Estimates, from a fitted model

For each compound: ML-estimated enthalpy of formation from the elements [eV/atom]; ML-estimated Young's modulus [gigapascals]; ML-estimated shear modulus [GPa]; ML-estimated Debye temperature θ_D [K]
La5 Sn3: -0.79 70 27.2 200
SrK2O2 [I41/amd]: -2.02 61 23.8 330
MgSc2O4 [Pnma]: -3.69 210 80 680
Y5Rh2: -0.59 46 16.4 200
Eu2 Ir6 Pb1 Te1: -0.47 160 61 200
La1 Nb1 S5 Zn1: -1.50 77 30.1 290
Ca3 Fe1 N3: -0.89 110 44.0 450
F2 Zr1: -3.28 110 41.9 380
Au1 Br4 Tl1 [P2_1/c]: -0.50 16 6.0 100
NdCo0.95Zn0.05O2.968: -2.59 210 83 450
F6 Sr1 Zr1: -4.09 57 22.0 300
Pr0.3Nd0.7O: -3.05 160 64 350
C1 Ga2: 0.12 180 76 450
Mg1 O4 Se1: -1.67 110 45.6 480
Br1 H2 Na1 O1: -1.36 27 10.8 260
KTb6TlSn3S17: -1.57 68 27.2 250
Bi1 P1: -0.02 59 22.7 180
Mo1 Sb1: -0.07 200 79 340
ZrCl5: -1.87 17 6.6 170
Al4 C1 Sn4: -0.01 90 36.0 300
Al2Ti2O7: -3.32 220 78 680
Br5 C6 Cl6 Ta1: -0.32 13 4.97 140
Na1 Te2: -0.51 23 8.9 150
AgCO: -0.33 46 17.4 230